Q: What does ML-r²SCAN shifted to the HSE06 gap give for LiZnRhH6 (P21)?
A: The ideal solar conversion efficiency of a 0.5 micron thick PV cell without phonon-assisted absorption is 0.2 %.

Task: estimate the ML-r²SCAN+rVV10 result for Pb4Te5Zn (C2/m).
Answer: volume 32.5 Å3/atom

Q: What does ML-r²SCAN with spin–orbit coupling give for BiBr2RbS (Cmcm)?
A: The valence-band spin-splitting constant is 0.0000 eV Å.

Task: estimate the ML-r²SCAN+rVV10 result for the (110) surface of Li2PtCl6 (Fm-3m).
Answer: mean in-plane tensile surface stress 0.01 N/m

Task: estimate the ML-DFT-r2SCAN result for BiRuV (F-43m).
Answer: magnitude of the piezoelectric charge constant under hydrostatic pressure 1.49 pC/N

Task: estimate the ML-r²SCAN+rVV10 result for amorphous C70Zn21N9 (ρ = 2.944 g/cm³) (remark: a learned potential made the glass; the potential biases the coordination).
Answer: average CN 3.8

Task: estimate the ML-DFT-r2SCAN result for ScPd2AgGa2 (P-3m1).
Answer: imaginary part of the interband dielectric function at 1 eV 26.6

Task: estimate the ML-DFT-r2SCAN result for Cu4La2Pt3Ta (P-4m2).
Answer: DOS(EF) 0.602 per eV per atom